Output of a DFT surrogate for known or invented materials

With an ML model of a dielectric-dependent hybrid + SOC, we obtain for the β-Ga<sub>2</sub>O<sub>3</sub>/β-Al<sub>1.25</sub>In<sub>0.5</sub>Ga<sub>0.25</sub>O<sub>3</sub> heterojunction, pseudomorphic on β-Al<sub>1.5</sub>In<sub>0.25</sub>Ga<sub>0.25</sub>O<sub>3</sub>(010) (remark: this method failed a lab check) an electron barrier from the first layer into the second of 0.35 eV.